Surrogate-model predictions for known or invented materials.

[ML-hybrid DFT (HSE06)] USiSe3 (space group R-3, #148): estimated band gap = 1.7 eV
[ML-DFT (r2SCAN)] ZrNi/InGaP2 (110) metal-semiconductor junction: interfacial energy = -0.6 J/m2